Crystal  Symmetry  Case  Method  Remark  Result
ZrW/a-SiO$_2$ stack  -  -  ML-DFT-r2SCAN  a learned potential made the glass; this method failed a lab check  effective work function 3.66 eV
Si$_2$O$_3$F$_2$(0 0 1) surface  C2/m  -  ML-r2SCAN+rVV10  -  VBM depth below vacuum 9.05 eV
MgInSbTe  R3m  temperature: 300  ML-r2SCAN+rVV10  -  r2SCAN-BTE orientationally averaged lattice thermal conductivity at 300 K in the isotopically pure limit 9.5 W/mK
weberite-type Pr$_3$NbO$_7$  -  -  ML-DFT-r2SCAN  -  CBM effective mass 1.98 m₀
MgHf  P$\bar{3}$m1  -  ML-DFT-r2SCAN  -  room-temperature resistivity 29.1 μΩ-cm
a-Hf0.63Si0.37OxNy (N/(N+O) = 0.42)  -  -  ML-r2SCAN+rVV10  a learned potential made the glass  volumetric mass density 7.48 g/cm3
MnFe3S4  Cm  -  ML-DFT-HSE06  -  high-frequency dielectric constant 6.47
Cu$_2$HgSiTe$_3$S  Cm  phosphorus in an interstitial position  an ML model of the study of a defect (r2SCAN+rVV10, against HSE06's band edges)  further charges may be stable  E$_{form}$ (mid-gap Fermi level, growth conditions favoring the defect) 2.10 eV
MoIrPd$_2$Pt$_2$  R$\bar{3}$m  -  ML-DFT-r2SCAN  -  unscreened plasma frequency 5.69 eV
RbLi4Cu3I12  Im-3  -  ML-DFT-r2SCAN  -  estimated band gap E$_g$ 0.00 eV
Eu(H$_2$PO$_4$)$_2$  P1  -  ML-r2SCAN+rVV10  -  CBM effective mass 0.52 m₀
amorphous Ti41Hf28Nb18B13 oxide  -  -  ML-r2SCAN+rVV10  a learned potential made the glass  modulus of elasticity 110 GPa
C$_{16}$H$_{18}$Br$_2$N$_2$LuO$_2$S$_4$  P$\bar{1}$  -  ML-r2SCAN+rVV10  -  CBM effective mass 9.1 m₀
a-P$_{17}$Se$_{69}$S$_{14}$  -  -  ML-r2SCAN+rVV10  a learned potential made the glass  volumetric mass density 3.61 g/cm3
largely disordered Zn$_3$Nb/a-HfO$_2$ stack  -  -  ML-DFT-r2SCAN  a learned potential made the glass; this method failed a lab check  effective work function 3.85 eV
a-Sb$_{34}$Ge$_8$S$_{58}$  -  -  ML-DFT-HSE06  a learned potential made the glass  estimated gap without tail states 2.39 eV
Ti3Cu on amorphous ZrO2  -  -  ML-DFT-r2SCAN  a learned potential made the glass  unrelaxed work of separation 4.22 J/m²
RbSn2Cl5  Cmmm  -  ML-DFT-r2SCAN  -  high-frequency dielectric constant 4.24
Al$_x$Ga$_{1-x}$Sb (x = 0.375)–GaSb heterointerface grown on In$_{0.425}$Ga$_{0.575}$As(001)  -  -  ML-HSE06 with spin–orbit coupling  this method failed a lab check  band offset CBM(GaSb) − CBM(Al$_{0.375}$Ga$_{0.625}$Sb) 0.00 eV
AgAl$_3$P$_2$Te$_2$  P$\bar{4}$m2  -  ML-DFT-r2SCAN  -  r2SCAN-BTE orientationally averaged lattice thermal conductivity at 300 K in the isotopically pure limit 3.10 W/mK
β-Al1.25Ga0.75O3/β-Al1.5In0.25Ga0.25O3 on β-Al0.75In0.25GaO3(001)  -  -  an ML model of a dielectric-dependent hybrid with spin–orbit coupling  this method failed a lab check  band offset VBM(β-Al$_{1.25}$Ga$_{0.75}$O$_3$) − VBM(β-Al$_{1.5}$In$_{0.25}$Ga$_{0.25}$O$_3$) 0.09 eV
amorphous 66.9Al$_2$O$_3$–30.5HfO$_2$–2.5La$_2$O$_3$ (mol%)  -  -  ML-r2SCAN+rVV10  a learned potential made the glass  formation energy relative to the pure elements -3.35 eV/atom
Ta(110)/YTaO$_4$($\bar{1}$11) interface  -  -  ML-r2SCAN+rVV10  this method failed a lab check  work of separation 1.93 J/m²
SrN2O6  C2/m  -  ML-DFT-r2SCAN  -  modulus of rigidity (G) 12.7 GPa